ML estimates for materials that may not exist (not first-principles results)

## NaAgGa2Br8 in P4mm
ML-r2SCAN+rVV10 results
estimated E_g: 3.0 eV

## C7H9PO6S in P-1, #2
ML-r2SCAN+rVV10 results
electron effective mass m*: 5 m_e

## Y2ReO5 in P4/n, #85, (001) surface
ML-r2SCAN+U results
ionisation energy: 5.0 eV

## PdSc6S4 in Cmcm, #63
ML-r2SCAN results
intraband plasma frequency: 2.6 eV

## pyrite-type SiN2, C-on-N substitution
ML-r2SCAN with HSE06 band edges results
remark: further charges may be stable
ε(0/+1) − E_v: 0.6 eV

## La7SiP3 in Pca2_1, #29
ML-r2SCAN+rVV10 results
B_0: 55 GPa

## SrLaCuRuO6 in Pc, #7, paired Cu-on-Ru and Ru-on-Cu antisites, charge: 0
ML-r2SCAN+U results
ΔE for site exchange of a nearby atom pair: 1.0 eV

## Sr2ZnGa in Amm2, #38
ML-r2SCAN results
intraband plasma frequency: 3.3 eV

## non-crystalline SiO2–La2O3–MgO (67.9 mol% SiO2, 19 mol% La2O3, 13.1 mol% MgO)
an ML model of a learned potential results
mass density (ρ): 3.8 g/cm3

## RhAs on BAs(001)
ML-r2SCAN results
interface energy: 0.8 J/m2

## Li2TaNpN4 in R3, #146
ML-r2SCAN results
electron effective mass m*: 2.5 m_e

## NaMgAs in P4/nmm, #129
ML-r2SCAN+rVV10 results
elastic shear modulus: 24 GPa

## La2Mg8AlGa5Ag in P3m1, #156
ML-r2SCAN results
enthalpy of formation: -0.3 eV atom⁻¹

## La3IrPd in P-1, #2
ML-r2SCAN results
intraband plasma frequency: 2.3 eV

## cubic ZrO2(111) with a MoSi2-type TaNi2(110) overlayer
ML-r2SCAN+rVV10 with HSE06 band edges results
remark: this method failed a lab check
electron injection barrier: 1.3 eV

## Ba2ZnSi2O7 in P-42_1m, #113
ML-r2SCAN+U results
valence-band hole effective mass: 4 m_e

## Co3VO7 in R3m, #160, (11-20) surface, from the bulk band edges
ML-HSE06 results
ionisation energy: 8.2 eV

## ferroelectric orthorhombic ZrO2(110) with a pyrite-type PdAs2(100) overlayer
ML-r2SCAN+rVV10 with HSE06 band edges results
remark: this method failed a lab check
electron injection barrier: 2.0 eV

## CdS0.375Se0.5625Te0.0625/Hg0.4375Zn0.5625Se0.125Te0.875, strained to ZnTe (001)
ML-HSE06+SOC results
remark: this method failed a lab check
E_c(Hg0.4375Zn0.5625Se0.125Te0.875) - E_c(CdS0.375Se0.5625Te0.0625): 0.3 eV

## SrCuScS3 in P2_1/m, #11, Sr vacancy
ML-HSE06 results
remark: further charges may be stable
ε(-1/0) − E_v: 0.0 eV

## CaCuS2 in P4/nmm, #129
ML-r2SCAN results
intraband plasma frequency: 3.7 eV

## Nb6Pd5Au in Immm, (011) surface
ML-RPBE results
DFT-RPBE OOH adsorption energy: 2.3 eV

## non-crystalline SrO–SiO2–Y2O3 (55.3 mol% SrO, 38.3 mol% SiO2, 6.4 mol% Y2O3)
ML-r2SCAN results
remark: a learned potential made the glass
estimated band gap including tail states: 4.1 eV

## Al18Cu6Ni2Rh in F-43m
ML-r2SCAN results
intraband plasma frequency: 4.5 eV